A machine-learned model estimated all of the following values to approximate the stated functional; they are not calculations or measurements. Some random noise has been added.

In the surrogate DFT-HSE06 description of the Ru_i-Mo_Cd associate in zincblende cadmium(II) telluride, the binding energy E_b (neutral pair from neutral constituents, positive if bound) is about 2.36 eV.
Next is a complex of vanadium incorporated on the magnesium sublattice and the carbon interstitial in rock-salt MgO, where surrogate DFT-HSE06 puts the binding energy (positive if they attract) (between neutral defects) at about 5.6 eV.
Next is the tellurium-hydrogen pair (Te_S–H_S) in 2H-MoS2 (P63/mmc, No. 194), where surrogate DFT-HSE06 puts the binding energy (positive if they attract) (between neutral defects) at about 0.32 eV.
When a vacancy–lithium defect pair (V(Ti)–Liᵢ) in anatase titanium dioxide is treated with surrogate DFT-HSE06, the binding energy (positive = bound) for neutral pair from neutral constituents is about 4.7 eV.
Using surrogate DFT-HSE06, we find that the binding energy (positive if they attract) (between neutral defects) for an O interstitial next to a Si-on-Sn substitution in rutile tin dioxide is about 0.3 eV.
Next is interstitial B next to interstitial Mn in zinc-blende CdTe (F-43m), where surrogate DFT-HSE06 puts the pairing energy (energy cost of separating the pair) for neutral pair from neutral constituents at about 3.5 eV.
Estimated binding energy E$_b$ (neutral pair from neutral constituents, energy released on pairing) for a Fe substitutional on Hf next to a Ti substitutional on Hf in monoclinic HfO$_2$ (#14) (surrogate DFT-HSE06): 0.6 eV.
Evaluating the pairwise binding energy for the nearest-neighbour pair of one Ni atom in place of a host Mo atom and the Au adatom in monolayer MoS2 (remark: all defects neutral) with surrogate DFT-HSE06 gives 1.62 eV.
According to surrogate DFT-HSE06, the binding energy (positive if they attract) (between neutral defects) for a Se substitutional on O next to a Ba substitutional on Hf in monoclinic HfO₂ (P2₁/c) equals about 1.49 eV.
